Surrogate-model predictions

surrogate r²SCAN+rVV10 gives Ta(111) grown on Ir3Si(110) a work of separation of 6.88 J/m². surrogate r²SCAN+rVV10 gives ScB2(10-11) grown on TmIn3(110) a work of separation of 2.24 J/m². surrogate r²SCAN+rVV10 predicts that CoSi2(111) grown on SrZn2As2(10-11) (remark: this method failed a lab check: work of separation) has a work of separation of 1.04 J/m². surrogate r²SCAN+rVV10 gives ErAs(100) grown on Cu6Sn5(100) a work of separation of 1.19 J/m². surrogate r²SCAN+rVV10 gives CaPtO3(010) grown on tetragonal ZrO2(101) a work of separation of 1.44 J/m². surrogate r²SCAN+rVV10 gives Ce(111) deposited on MoSi2(110) (remark: this method has passed no lab check, and failed one on pairs that react) a work of separation of 2.93 J/m². surrogate r²SCAN+rVV10 predicts that TlBiS2(0001) grown on PbS(111) has a work of separation of 0.79 J/m². surrogate r²SCAN+rVV10 gives P-62m Pd2Si(10-10) on Fm-3m Pt(110) a work of separation of 3.96 J/m². surrogate r²SCAN+rVV10 gives CuTe(001) grown on HfH2(101) a work of separation of 0.91 J/m². surrogate r²SCAN+rVV10 predicts that Al(111) grown on BaSnF6(01-12) (remark: this method failed a lab check: work of separation) has a work of separation of 0.51 J/m². surrogate r²SCAN+rVV10 gives BaCeO3(010) grown on Sr2ZnN2(001) a work of separation of 0.89 J/m². surrogate r²SCAN+rVV10 gives MgPd(110) grown on AcOBr(001) (remark: this method failed a lab check: work of separation) a work of separation of 0.25 J/m². surrogate r²SCAN+rVV10 predicts that Sr(001) on CeO2(110) (fluorite structure) (remark: this method failed a lab check: a work of adhesion's change between two substrates) has a work of separation of 2.15 J/m². surrogate r²SCAN+rVV10 gives ZrMo2(100) grown on Sr2TiO4(001) (remark: this method failed a lab check: work of separation) a work of separation of 1.88 J/m². surrogate r²SCAN+rVV10 gives Os(10-10) grown on NdCd(100) a work of separation of 3.96 J/m². surrogate r²SCAN+rVV10 predicts that CuPd(110) deposited on BeAl2O4(101) (remark: this method failed a lab check: a work of adhesion's change between two substrates) has a work of separation of 1.26 J/m². surrogate r²SCAN+rVV10 gives ZnF2(101) grown on Cs2O(0001) a work of separation of 0.5 J/m². surrogate r²SCAN+rVV10 predicts that Cmcm AgCuS(001) on P-3m1 La2O3(0001) has a work of separation of 0.86 J/m². surrogate r²SCAN+rVV10 predicts that Lu(0001) grown on V2AlC(0001) has a work of separation of 3.74 J/m². surrogate r²SCAN+rVV10 gives Zr5Ge3(10-10) grown on CuAu3(110) a work of separation of 3.68 J/m². surrogate r²SCAN+rVV10 predicts that Sr2NBr(0001) grown on NaTmS2(0001) has a work of separation of 0.3 J/m². surrogate r²SCAN+rVV10 gives Pb(001) on B-ended W2B(001) (CuAl2 structure) (remark: this method has passed no lab check, and failed one on pairs that react) a work of separation of 1.43 J/m². surrogate r²SCAN+rVV10 predicts that TiSb2(110) grown on Bi2O2Se(112) (remark: this method failed a lab check: work of separation) has a work of separation of 0.94 J/m². surrogate r²SCAN+rVV10 predicts that Ru(0001) deposited on BaF2(111) (remark: this method failed a lab check: a work of adhesion's change between two substrates) has a work of separation of 0.64 J/m².